Output of a DFT surrogate.

CuSCN (space group No. 160), point defect As_S by ML-HSE (remark: further charges may be stable) → acceptor ionization energy (0/-) 1.16 eV
CaAgF3(001) (space group No. 62) by ML-r²SCAN → specific surface energy 0.51 J m-2
Ni2Ga2Sb (space group No. 156) by ML-r²SCAN → bare plasma frequency ωpl 5.48 eV
Sr4Fe9Ge6Bi3O34 (space group No. 162) by ML-r²SCAN+rVV10 → enthalpy of formation -1.96 eV/atom
arsenopyrite-type FeSbS, point defect N_S by ML-r²SCAN with HSE06 band edges (remark: further charges may be stable) → acceptor ionization energy (0/-) 0.90 eV
Ba4MnNiAg3Te4 (space group No. 6) by ML-r²SCAN → shear modulus μ 18.8 GPa
SrGaIn3 (space group Pnma) by ML-r²SCAN → estimated band gap 0.00 eV
a-SiO2 with a largely disordered Pb metal gate by ML-r²SCAN (remark: a learned potential made the glass) → unrelaxed work of adhesion 0.10 J m-2